Compound, Space group, Case, Theory, Remark, Result
"cobalt-copper-tantalum glass (47 at.% Co, 42 at.% Cu and 11 at.% Ta)", -, -, ML-DFT-r2SCAN, a learned potential made the glass, density 10.35 g/cm³
Zr3Cu4Si2 on diamond(110), -, -, ML-DFT-r2SCAN, -, interface energy 3.43 J/m²
hexagonal AlZr4C3 (aluminum zirconium carbide), P6_3/mmc, (11-20)-oriented surface, ML-r²SCAN+rVV10, -, work function 3.15 eV
junction between cadmium sulfide and AlAs1−xPx (x = 0.25) grown on InP(001), -, -, ML-HSE06 + SOC, this method failed a lab check, electron barrier from the first layer into the second 0.59 eV
WSi2N4 monolayer on a tin(100) electrode, -, -, ML-r²SCAN+rVV10, -, unrelaxed work of separation 0.33 J/m²
Al-Zr-Si-O glass (cation ratio Al:Zr:Si = 46:27:27), -, -, ML-r²SCAN+rVV10, a learned potential made the glass, Young's modulus 115 GPa
trigonal Gd2IrO6 (gadolinium iridium oxide), P321, -, ML-DFT-HSE06, -, electronic permittivity 5.33
double perovskite La2NiRuO6, -, -, ML-r²SCAN+U, without LO-TO splitting, highest zone-center phonon frequency 655 cm-1
Hf14.7La14Si9.1O49.8N12.5 glass, -, -, ML-r²SCAN+rVV10, a learned potential made the glass, density 6.80 g/cm³
Zr3TeO8, Pc, -, ML-r²SCAN and HSE06, -, electronic permittivity 4.58
monoclinic Y8AsIr4C7, C2/m, -, ML-DFT-r2SCAN, -, estimated band gap 0.00 eV
IrCdTlH6, P312, -, ML-DFT-r2SCAN, -, bulk modulus 33.0 GPa
monoclinic Sc13Gd3O24 (scandium gadolinium oxide), C2, at T = 300 K, ML-DFT-r2SCAN, -, isotopically pure lattice thermal conductivity 7.9 W/(m K)
Zr4RhSi, Imm2, -, ML-DFT-r2SCAN, -, bulk modulus 129 GPa
zirconium trisulfide monolayer on an aluminum(110) electrode, -, -, ML-r²SCAN+rVV10, -, unrelaxed work of separation 1.38 J/m²
hexagonal Y-Pt-Zn compound YPtZn, P-62m, -, ML-DFT-r2SCAN, -, phonon-limited resistivity at 300 K 48 μΩ cm